interface of Ga0.8125In0.1875P with InP, pseudomorphic on InP(001) / ML-HSE06+SOC (remark: this method failed a lab check) / conduction band offset (InP relative to In0.1875Ga0.8125P): -0.2 eV
interface of Ge0.5Si0.5 with Ge0.78125Si0.21875, pseudomorphic on Si0.03Ge0.97(001) / ML-HSE06+SOC (remark: this method failed a lab check) / conduction band offset (Si0.21875Ge0.78125 relative to Si0.5Ge0.5): 0.3 eV
Zn0.3125Cd0.6875Se/CdS0.9375Se0.0625 on InP(001) / ML-HSE06+SOC (remark: this method failed a lab check) / conduction band offset (CdS0.9375Se0.0625 relative to Zn0.3125Cd0.6875Se): -0.1 eV
interface of Al0.5In0.5As with Al0.25In0.75P, pseudomorphic on InP(001) / ML-HSE06+SOC (remark: this method failed a lab check) / conduction band offset (In0.75Al0.25P relative to In0.5Al0.5As): 0.1 eV
Si0.46875Ge0.53125/Si0.96875Ge0.03125 on Ge0.9Sn0.1(001) / ML-HSE06+SOC (remark: this method failed a lab check) / conduction band offset (Si0.96875Ge0.03125 relative to Si0.46875Ge0.53125): -0.4 eV
interface of Cd0.1875Zn0.8125Se with Ga0.875In0.125As, pseudomorphic on Hg0.3125Mg0.6875S(001) / ML-HSE06+SOC (remark: this method failed a lab check) / conduction band offset (In0.125Ga0.875As relative to Zn0.8125Cd0.1875Se): -0.1 eV
interface of Al0.1875Ga0.8125As0.75P0.25 with InP, pseudomorphic on InP(001) / ML-HSE06+SOC (remark: this method failed a lab check) / conduction band offset (InP relative to Al0.1875Ga0.8125As0.75P0.25): -0.2 eV
interface of Ga0.375Al0.625Sb with InSb0.25As0.75, pseudomorphic on Al0.8125Ga0.1875Sb(001) / ML-HSE06+SOC (remark: this method failed a lab check) / conduction band offset (InAs0.75Sb0.25 relative to Al0.625Ga0.375Sb): -1.3 eV